Estimates, from a fitted model

# ML-estimated band gap [eV]; ML-estimated thermal conductivity [W/m·K]
Dy4GaAsS9, 2.28 0.9
Ba0.16O2S3Sb2Sr1.84, 2.38 1.1
Hg3AsS4Br0.8Cl0.2, 2.40 0.43
K5SbO5, 3.20 1.7
In0.4Al1.6Fe3Si3O12, 3.12 3.6
diholmium tritelluride (Ho2Te3), 0.95 1.4
WSe1.7S0.3, 1.71 24
Ho3CdGaS7, 2.71 1.1